At the ML model of a dielectric-dependent hybrid + spin-orbit coupling level, SrTiO3/BaZrO3 on KTaO3(001) (remark: this method failed a lab check) shows a valence-band offset (SrTiO3 minus BaZrO3) of 0.60 eV.